Surrogate-model predictions for possibly hypothetical materials (not calculations)

[ML-r2SCAN+rVV10] amorphous Ag25Hf41Te34 (remark: a learned potential made the glass): energy of formation from the elements = -0.30 eV atom⁻¹
[ML-HSE06] Ca₂O₄Ti (space group Pbam), Ca-on-Ti antisite (Ca(Ti)) (remark: further charges may be stable): (0/1−) acceptor level above the valence band = 0.51 eV
[ML-r2SCAN+rVV10] Mg(101̄1) deposited on TiC(100) (remark: this method failed a lab check): ideal work of separation (W_sep) = 1.87 J m-2
[ML-HSE06] ordered In₀.₂₅Al₁.₇₅O₃ (space group P1̄), (110) facet, from the bulk band edges: E_vac − E_VBM = 7.81 eV
[an ML model of a learned potential] amorphous Ge₂₄Sb₂₀Te₂₄Se₃₂: mass density (ρ) = 5.19 g/cm³
[ML-r2SCAN] Rh-doped Cu at 450 K: grain-boundary segregation free energy ΔG_seg = -0.13 eV
[ML-HSE06] Ga₂MoO₉Zn₃ (space group Cmcm): predicted band gap Eg = 2.65 eV
[ML-r2SCAN with HSE06's shift] amorphous Mo40Hf34Al26 oxynitride with 5% N (remark: a learned potential made the glass; this method failed a lab check): predicted Tauc gap = 3.86 eV